Machine-learning estimates, not calculations

Within ML-HSE06, ruthenium interstitial migration in garnet Y3Al5O12 (Ia-3d) (2+ charge state) is found to have a migration barrier of 1.44 eV.
Within estimated r2SCAN, Pd migration by the interstitial mechanism in GaP (F-43m) (zinc-blende, charge +2) is found to have a migration barrier of 0.78 eV.